At the ML-DFT-r2SCAN level, Sr4Ti5Hf4O22 (space group C2/m) shows a polaron-renormalized electron effective mass of 2.77 m_e.
At the ML-DFT-r2SCAN level, BGa2Mg3Rh3 (space group P-62m, no. 189) shows an imaginary dielectric function ε_2 (interband only) at 5 eV of 7.60.